Estimates for ideal, clean interfaces

ML-r2SCAN+rVV10 predicts that SrN<sub>2</sub>O<sub>6</sub>(110) [Pa-3] deposited on CdTe(110) [F-43m] has a work of separation of 0.29 J/m².
ML-r2SCAN+rVV10 gives Cmcm FeAl6(001) on Ibam Ti6Ge5(011) a work of separation of 3.1 J/m².
ML-r2SCAN+rVV10 predicts that CoAl(110) deposited on C49-structured TiSi<sub>2</sub>(001) (remark: this method has passed no lab check, and failed one on pairs that react) has a work of separation of 3.44 J/m².
ML-r2SCAN+rVV10 gives HfIr<sub>3</sub>(110) [Pm-3m] deposited on V<sub>3</sub>Sb(110) [Pm-3n] a work of separation of 7.05 J/m².
ML-r2SCAN+rVV10 gives Re(0001) on AlPO4(10−12) (berlinite structure) (remark: this method failed a lab check: a work of adhesion's change between two substrates) a work of separation of 1.02 J/m².
ML-r2SCAN+rVV10 predicts that Li(111) [Im-3m] deposited on Mn<sub>2</sub>Au(110) [I4/mmm] has a work of separation of 1.91 J/m².
ML-r2SCAN+rVV10 gives TiRu(110) [Pm-3m] deposited on LaCuO<sub>3</sub>(01-12) [R-3c] a work of separation of 6.56 J/m².
ML-r2SCAN+rVV10 gives ZrTe<sub>2</sub>(0001) [P-3m1] deposited on PdTe(10-10) [P6<sub>3</sub>/mmc] a work of separation of 0.28 J/m².
ML-r2SCAN+rVV10 predicts that Cmmm BiTi8O7(010) on Pbca ZnSb(010) (remark: this method failed a lab check: work of separation) has a work of separation of 1.22 J/m².
ML-r2SCAN+rVV10 predicts that SrPd<sub>2</sub>(111) [Fd-3m] deposited on GaAsO<sub>4</sub>(0001) [P3<sub>1</sub>21] (remark: this method failed a lab check: work of separation) has a work of separation of 2.39 J/m².
ML-r2SCAN+rVV10 gives Imma NiFe2O4(100) [spinel (110)] on F-43m CuI(100) a work of separation of 0.66 J/m².
ML-r2SCAN+rVV10 predicts that I4/mmm WSi2(001) on Fm-3m HfO2(110) (remark: this method failed a lab check: work of separation) has a work of separation of 1.77 J/m².